Predictions of a model fitted to DFT for materials that may not exist (not first-principles results):

Formula & Symmetry & Functional & Largest atomic moment [μB] \\
\hline
SrMo(PO4)2 & C2/m & ML-r2SCAN+U & 1.15 \\